Estimates, from a fitted model

ML-estimated mean atomic volume [Å³]:
Hf5Al3 | 19.85
LiAlSe4Br4O12 | 18.16
LuCd3Se2I5 | 34.4
Cd4NdPt2 | 20.5
Be4Ge2O7(OH)2 | 9.44
LaCu5P | 15.06
In3Se4 | 25.9
Ca3.1Lu0.9Bi3 (space group I-43d, #220) | 30.9
MnAl12O20 | 9.37
Nd2Fe2Ge | 20.9
S2MoO9 (space group P2_1/c, #14) | 13.91
NaAlCoF6 | 11.91
YSb0.92As0.08F8 | 14.58
Sr2Se3Zn | 27.0
NdGdI4 | 37.3
TiC6OF5 | 13.23
HgBC4O4 | 14.53
LaP3O10 | 13.94
HSeCO3F3 | 13.03
K2NiC4O4 | 16.36
Y3ONS2 | 19.02
CsV2O4 | 15.26
ordered Zr0.75Ti0.25Ga | 18.33
Ag2BrO3F | 15.59